Rough figures, taken from calculations and perturbed at random

formula; system; theory; remark; binding energy of the +2 complex [eV]
baddeleyite-type HfO2; Ba on Hf's site next to Ta on Hf's site; approximate HSE06; "the host may rearrange around Ba_Hf–Ta_Hf(+2); a lower state of Ba_Hf–Ta_Hf(+2) may be missing; the host may rearrange around Ba_Hf(+1); a lower state of Ba_Hf(+1) may be missing"; 0.1